* junction between β-Ga<sub>1.75</sub>Al<sub>0.25</sub>O<sub>3</sub> and β-Al<sub>1.25</sub>In<sub>0.25</sub>Ga<sub>0.5</sub>O<sub>3</sub> grown on β-AlGaO<sub>3</sub>(010): an ML model of a dielectric-dependent hybrid+SOC (remark: this method failed a lab check) barrier height for electrons going from β-Al<sub>0.25</sub>Ga<sub>1.75</sub>O<sub>3</sub> to β-Al<sub>1.25</sub>In<sub>0.25</sub>Ga<sub>0.5</sub>O<sub>3</sub> 0.48 eV